CuZn(110)/Al-terminated LiAlO2(101) (γ-LiAlO2 structure) interface by ML-r2SCAN+rVV10 with HSE06 band edges → Ec − EF at the interface 3.12 eV
Cu(001)/PbWO4(101) (scheelite structure) interface by ML-r2SCAN+rVV10 with HSE06 band edges → Ec − EF at the interface 1.77 eV
Os(0001)/MgAl2O4(001) (spinel structure) interface by ML-r2SCAN+rVV10 with HSE06 band edges → Ec − EF at the interface 3.67 eV
Na(110)/LaScO3(010) (orthorhombic perovskite structure) interface by ML-r2SCAN+rVV10 with HSE06 band edges → Ec − EF at the interface 1.93 eV